| crystal | symmetry | theory | reflectivity (450 nm) [%] |
|---|---|---|---|
| SrPd2In | Fm-3m | ML-r2SCAN | 40.2 |
| Al6Ir5Zr | P42/mmc | ML-r2SCAN | 44.0 |
| Pd5TeCu2 | Pbam | ML-r2SCAN | 54.1 |
| Y4Te5Se | C2/m | ML-r2SCAN+rVV10 | 33.3 |